Estimated by a model fitted to DFT

At the estimated HSE06 level, the Si_Hf-Si_O pair in monoclinic HfO2 [P21/c] shows an energy released by the reaction Si_Hf(0) + Si_O(0) → Si_Hf–Si_O(0) of 2.59 eV.
At the ML-estimated HSE06 level, an As_O substitution paired with a Ga atom occupying a Zr site in monoclinic ZrO2 [P21/c] shows an energy lowering upon pairing, As_O(+5) + Ga_Zr(-1) → As_O–Ga_Zr(+4) of 3.04 eV.
At the surrogate HSE06 level, a complex of chlorine on the carbon site and a nitrogen interstitial in 4H-SiC [P63mc] shows a binding energy (positive if they attract) (between neutral defects) of 2.24 eV.